I4/mcm W5Si3(100) on I41/amd HfSiO4(101) by ML-r2SCAN+rVV10 with HSE06 band edges (remark: this method failed a lab check) → n-type Schottky barrier 3.34 eV
AlAgLiF$_{5}$ (P2$_{1}$/c) by ML-r2SCAN → ΔH$_{f}$ -3.03 eV per atom
K2W(O2)4 (P21/c) by ML-r2SCAN+rVV10, averaged at 300 K → average effective mass of holes 19.8 m0
Ca2ScNbO6 (P21/c) by ML-r2SCAN → effective mass (holes) 4.5 m0
Co(I) alloy at 800 K by ML-r2SCAN → intergranular segregation free energy -1.25 eV
Cd2Hg2Bi2Te7 (Aea2), neutral Te vacancy, Te-rich by ML-r2SCAN+rVV10 → formation energy E$_{f}$ 1.30 eV
WSnO$_{4}$ (I4$_{1}$/amd) by ML-r2SCAN → predicted E$_{g}$ 3.04 eV
Ga$_{2}$Zr$_{2}$O$_{7}$ (C2/m) by ML-r2SCAN → high-frequency dielectric constant ε$_{∞}$ (r2SCAN) 3.85
MgTiO3 (R-3), interstitial Cu by ML-r2SCAN with HSE06 band edges (remark: further charges may be stable) → (+1/0) donor level above the valence band 4.41 eV
Ag$_{2}$H$_{23}$C$_{17}$S$_{12}$N$_{7}$ (F$\bar{4}$3m) by ML-HSE06 → predicted E$_{g}$ 3.29 eV
C17H9F4N (P-1) by ML-r2SCAN+rVV10 → effective mass of electrons 5.7 m0
CsTcO$_{4}$NBr (Imma) by ML-HSE06 → predicted E$_{g}$ 3.11 eV
Cs2TeSe4 (C2) by ML-r2SCAN+rVV10 → bulk elastic modulus 16.4 GPa
amorphous Al46Zr43Co11 oxide by ML-r2SCAN (remark: a learned potential made the glass) → static k value 15.6
R-3m Ba2NF(10-14) on P63/mmc Ru(10-11) by ML-r2SCAN+rVV10 (remark: this method failed a lab check) → interfacial work of separation 2.03 J/m^2
Au(O) alloy at 600 K by ML-r2SCAN → intergranular segregation free energy -0.37 eV
AlSiS$_{3}$ (Pm) by ML-r2SCAN and r2SCAN+rVV10 → electronic part of the relative permittivity (ε$_{el}$) 5.35
film of defect chalcopyrite ZnAl$_{2}$Se$_{4}$ (100) on M'-GdTaO$_{4}$ (001) by ML-r2SCAN+rVV10 (remark: this method failed a lab check) → interfacial work of separation 0.42 J/m^2
melt-quenched amorphous 68.1SiO$_{2}$·18.8SrO·4.7Al$_{2}$O$_{3}$·8.4MgO by ML-r2SCAN (remark: a learned potential made the glass) → formation energy per atom -3.03 eV per atom
CoLaSr$_{2}$O$_{5}$ (Ccce) by ML-r2SCAN+U → predicted E$_{g}$ 1.66 eV
Ga$_{2}$Mn$_{3}$Ti$_{15}$CaSr$_{3}$O$_{44}$ (Pma2) by ML-r2SCAN+U → effective mass (holes) 11.4 m0
C$_{4}$H$_{12}$CoO$_{9}$ (Cc) by ML-r2SCAN+U (remark: without LO-TO splitting) → highest-frequency Γ mode without LO–TO splitting 3573 cm-1
AgYSe$_{2}$ (P$\bar{4}$2$_{1}$m), neutral V$_\text{Ag}$, μ_Ag at the Ag-rich limit by ML-r2SCAN+rVV10 → formation energy E$_{f}$ 0.64 eV
GaPd$_{6}$Sb (P4/mmm), (112) surface by ML-r2SCAN → surface energy 1.27 J/m^2